Estimates from a network trained on simulations for known or invented materials:

- MgCdO2 in Cm, Co on Mg's site: ML-DD-RSH-CAM (remark: further charges may be stable) (0/-1) thermodynamic transition level below the conduction band edge 0.01 eV
- CaH2 in No. 62, In_Ca: ML-r²SCAN with HSE06 band edges (remark: further charges may be stable) (0/-1) thermodynamic transition level below the conduction band edge 1.52 eV
- RbPt2Se3 in No. 166, F_Se: ML-DD-RSH-CAM (remark: further charges may be stable) (0/-1) thermodynamic transition level below the conduction band edge 0.43 eV
- SrTe in No. 225, N_Te: ML-hybrid DFT (HSE06) (remark: further charges may be stable) (0/-1) thermodynamic transition level below the conduction band edge 1.44 eV
- Ag2Al2Se3S in No. 5, Vac_S: ML-DD-RSH-CAM (remark: further charges may be stable) (0/-1) thermodynamic transition level below the conduction band edge 0.43 eV
- WS2 in No. 160, P_S: ML-r²SCAN+rVV10 with HSE06 band edges (remark: further charges may be stable) (0/-1) thermodynamic transition level below the conduction band edge 1.47 eV
- Cu2MgGeSe4 in No. 121, Li_Mg: ML-hybrid DFT (HSE06) (remark: further charges may be stable) (0/-1) thermodynamic transition level below the conduction band edge 1.16 eV
- Ba4CaO5 in No. 87, N_O: ML-r²SCAN with HSE06 band edges (remark: further charges may be stable) (0/-1) thermodynamic transition level below the conduction band edge 1.31 eV
- AgAl3P2Te2 in P-4m2, Ag vacancy: ML-DD-RSH-CAM (remark: further charges may be stable) (0/-1) thermodynamic transition level below the conduction band edge 1.43 eV
- CuGaTe2 in No. 122, Cr_Ga: ML-r²SCAN+rVV10 with HSE06 band edges (remark: further charges may be stable) (0/-1) thermodynamic transition level below the conduction band edge 0.93 eV
- Ba2GeSiAs4 in I-4, K on Ba's site: ML-r²SCAN+rVV10 with HSE06 band edges (remark: further charges may be stable) (0/-1) thermodynamic transition level below the conduction band edge 0.90 eV
- Ba3In2P4 in C2/c, Cs on Ba's site: ML-hybrid DFT (HSE06) (remark: further charges may be stable) (0/-1) thermodynamic transition level below the conduction band edge 1.74 eV
- MgZnS2 in Pmc21, Li on Mg's site: ML-r²SCAN with HSE06 band edges (remark: further charges may be stable) (0/-1) thermodynamic transition level below the conduction band edge 3.12 eV
- MgZn7Se8 in F-43m, Ni on Zn's site: ML-hybrid DFT (HSE06) (remark: further charges may be stable) (0/-1) thermodynamic transition level below the conduction band edge 0.53 eV
- Cu2AlBSe4 in No. 82, Ni_Cu: ML-hybrid DFT (HSE06) (remark: further charges may be stable) (0/-1) thermodynamic transition level below the conduction band edge 0.60 eV
- Ag2CdSiSe4 in No. 121, Li_Cd: ML-r²SCAN+rVV10 with HSE06 band edges (remark: further charges may be stable) (0/-1) thermodynamic transition level below the conduction band edge 1.26 eV
- In4As3P in No. 25, Mg_In: ML-hybrid DFT (HSE06) (remark: further charges may be stable) (0/-1) thermodynamic transition level below the conduction band edge 0.61 eV
- Zr3GeO8 in No. 21, Nb_Zr: ML-hybrid DFT (HSE06) (remark: further charges may be stable) (0/-1) thermodynamic transition level below the conduction band edge 0.87 eV
- SiP2 in No. 55, S_P: ML-r²SCAN+rVV10 with HSE06 band edges (remark: further charges may be stable) (0/-1) thermodynamic transition level below the conduction band edge 0.10 eV
- TbCuTe2 in No. 156, Vac_Cu: ML-hybrid DFT (HSE06) (remark: further charges may be stable; 4f levels left out) (0/-1) thermodynamic transition level below the conduction band edge 1.18 eV
- NaYS2 in No. 166, Na_i: ML-hybrid DFT (HSE06) (remark: further charges may be stable) (0/-1) thermodynamic transition level below the conduction band edge 0.01 eV
- SnTe2 in No. 14, Y_Sn: ML-r²SCAN+rVV10 with HSE06 band edges (remark: further charges may be stable) (0/-1) thermodynamic transition level below the conduction band edge 0.80 eV
- AsSb3Te6 in No. 160, Vac_Sb: ML-r²SCAN+rVV10 with HSE06 band edges (remark: further charges may be stable) (0/-1) thermodynamic transition level below the conduction band edge 0.45 eV
- Na3BP2 in No. 14, Be_B: ML-r²SCAN with HSE06 band edges (remark: further charges may be stable) (0/-1) thermodynamic transition level below the conduction band edge 1.96 eV